At the ML-DFT (r2SCAN) level, Ta/Ti site exchange in Ta3TiS6 [No. 182] (charge: 0) shows an energy cost of swapping two nearby atoms of 1.1 eV.
According to ML-DFT (r2SCAN), In/Mg site exchange in In2Mg [No. 141] (charge: 0) has an energy cost of swapping two nearby atoms of 0.3 eV.
According to ML-DFT (r2SCAN), Al and Fe on each other's sites in Nd2Fe3Al9 [Cmcm] (charge: 0) has an energy cost of swapping two nearby atoms of 0.6 eV.
According to ML-DFT (r2SCAN), Ca/Si site exchange in CaSiAs2 [No. 122] (charge: 0) has an energy cost of swapping two nearby atoms of 2.8 eV.